Output of a DFT surrogate for materials that may not exist (not calculations).

Formula  Symmetry  Functional  Remark  Top optical phonon [cm-1]
Ho4Ge2Ir2S7O7  C2/c  ML-PBEsol+U  without LO-TO splitting  736